ML estimates for real and hypothetical materials:

crystal  space group  functional  remark  result
La4Ga2Ni9Pd3  R-3m  ML-DFT (r2SCAN)  -  estimated Eg 0.00 eV
K6Ge8Pt4O27  P-1  ML-hybrid DFT (HSE06)  -  estimated Eg 3.55 eV
Ba2Ti3O8  C2/m  ML-DFT (r2SCAN)  -  static k value 54.7
Na2MgGaO4  Pc  ML-r2SCAN+U  -  ΔHf -2.03 eV/atom
PbHf0.75Zr0.25O3/BaSnO3 heterostructure, pseudomorphic on SrSn0.75Ti0.25O3(001)  -  an ML model of a dielectric-dependent hybrid + SOC  this method failed a lab check  valence band offset of the first layer with respect to the second layer 1.44 eV
LiBiPt  Cmcm  ML-BEEF-vdW  -  ΔHf -0.41 eV/atom
MgHgZn2Se4  I-42m  ML-DFT (r2SCAN)  -  B0 57 GPa
Ca3Al8In4Se21  Pc  ML-HSEsol  without LO-TO splitting  top zone-centre optical mode 431 1/cm